Estimates, from a fitted model

# ML-estimated v_T [km s⁻¹]; ML-estimated Young's modulus E [GPa]; ML-estimated highest zone-center phonon frequency [cm⁻¹]
CPt$_{2}$Te: 1.41 64 729
Gd$_{1.2}$Yb$_{0.8}$SiO$_{5}$: 3.11 170 955
F$_{2}$: 1.38 8.9 1108
BeFe$_{2}$O$_{4}$ (beryllium ferrite): 4.39 220 834
Pd4P7.02Sn4.98: 2.53 113 352